Estimated by a model fitted to DFT

[estimated HSE06] beta-Si3N4, nearest-neighbour configuration of I occupying one N site and S occupying one N site: energy lowering upon pairing, I_N(0) + S_N(-1) → I_N–S_N(-1) = 0.78 eV
[ML-predicted HSE06] zinc-blende ZnSe, magnesium replacing a zinc atom paired with a molybdenum atom occupying a zinc site (remark: shallow levels aren't counted): E(+2/+1) − E_VBM = 0.64 eV